Surrogate-model predictions

[ML-predicted HSE06] HfO2 (Pca21), B on Hf's site next to Sn on Hf's site (remark: shallow levels aren't counted): (-1/-3) level measured from the valence band maximum = 4.54 eV
[ML-HSE06] TiO2, F_int with charge -1, rutile: long-range migration barrier = 0.44 eV